Estimates, from a fitted model

Columns: ML-estimated θ_D [kelvins]; ML-estimated highest optical phonon frequency [meV]; ML-estimated bulk modulus K [GPa]; ML-estimated fusion temperature [K]
Sr$_{2}$Cu$_{0.98}$Zn$_{0.02}$O$_{3}$, 440 70.7 110 2000
NiAs2Pd2, 240 32.6 140 1100
Pd$_{4}$Sn$_{2}$Sr, 200 24.8 100 1400
Ni$_{4}$C$_{60}$, 960 190 170 1800
Re$_{3}$Ti$_{2}$Si$_{4}$, 450 58.1 220 2300
SmMo2Ge2C, 350 68.0 150 1900
Rh$_{3}$VHo, 300 32.2 180 1700
HfPd2Ga, 190 21.2 160 1600
Sm(PdRh)2, 270 28.8 150 1800
CeNi$_{0.5}$Au$_{0.5}$In, 200 23.3 77 1300
AgSe3, 160 30.6 28 630
CdH$_{4}$C$_{5}$N$_{3}$O, 250 405 15 560
La2Ni2Sn (space group Immm), 220 23.7 68 1300
Al$_{3}$ReMo$_{4}$, 460 48.9 220 2100
Cr2CoAs2, 360 38.7 110 1400
Re$_{0.93}$W$_{0.07}$, 400 20.1 370 3200